compound & method & remark & E [GPa] \\
\hline
amorphous IGTO (In:Sn:Ga = 61:26:13) & ML-r2SCAN+rVV10 & a learned potential made the glass & 114 \\
amorphous Zr-Ti-Al-O (cation ratio Zr:Ti:Al = 75:20:5) & ML-r2SCAN+rVV10 & a learned potential made the glass & 138 \\